Learned estimates of DFT results for known or invented materials.

compound & functional & remark & result \\
\hline
amorphous Hf0.7Ta0.3O2.15 on SiGe & ML-r2SCAN with hybrid band edges & a learned potential made the glass; this method failed a lab check & ΔE$_{c}$ (Hf$_{0.7}$Ta$_{0.3}$O$_{2.15}$ minus SiGe) 1.59 eV \\
GaN–LuPO$_{4}$ interface & ML-r2SCAN with hybrid band edges & a learned potential made the glass; this method failed a lab check & ΔE$_{c}$ (LuPO$_{4}$ minus GaN) 3.55 eV \\
single-layer WS$_{2}$–AlPrO$_{3}$ interface & ML-r2SCAN with hybrid band edges & a learned potential made the glass; this method failed a lab check; 4f levels left out & ΔE$_{c}$ (AlPrO$_{3}$ minus WS$_{2}$) 2.97 eV \\
single-layer WSe$_{2}$–In$_{2}$O$_{3}$ interface & ML-r2SCAN with hybrid band edges & a learned potential made the glass; this method failed a lab check & ΔE$_{c}$ (In$_{2}$O$_{3}$ minus WSe$_{2}$) -1.66 eV \\